Surrogate-model predictions

According to surrogate HSE06, the Sr_Hf-Mn_i complex in baddeleyite-type HfO2 has a binding energy (positive if they attract) (Sr_Hf(-2) + Mn_i(-1) → Sr_Hf–Mn_i(-3)) of -0.11 eV.